Surrogate-model predictions

Compound  Symmetry  System  Functional  Remark  Result
HfO2  Pca21  nearest-neighbour pair of substitutional C on the Hf site and one P atom in place of a host O atom  surrogate HSE06  shallow levels aren't counted  location of ε(-1/-3) above the valence band edge 4.72 eV
ZnSe  -  interstitial Zr atoms [+1], zinc-blende  ML-predicted HSE06  -  migration energy 1.5 eV
4H-SiC  -  As_Si-Sb_Si complex  ML-estimated HSE06  -  energy gain upon As_Si(+1) + Sb_Si(+1) → As_Si–Sb_Si(+2) -0.46 eV
monoclinic ZrO2  -  1NN complex of Mn on the Zr sublattice with a single Cu interstitial  ML-predicted HSE06  shallow levels aren't counted  (0/-1) level measured from the valence band maximum 3.05 eV
Cu  Fm-3m  vacancy-assisted As on Cu sites (with V_Cu), fcc  estimated r2SCAN  -  diffusion barrier 0.84 eV
hafnon, HfSiO4  -  nearest-neighbor pair of a vacancy on the Si site and Ge on the Si site  estimated HSE06  shallow levels aren't counted  -1/-4 level below the conduction band minimum 4.18 eV
bulk hexagonal BN  -  N-on-B substitution and a single Br atom replacing N side by side  ML-predicted HSE06  -  energy released by the reaction Br_N(+1) + N_B(0) → Br_N–N_B(+1) 3.31 eV
In0.5Ga0.5As, with In and Ga in alternate (001) planes (the real alloy is mostly random)  -  interstitial Pd atom carrying total charge +2  ML-r2SCAN  -  migration enthalpy 0.48 eV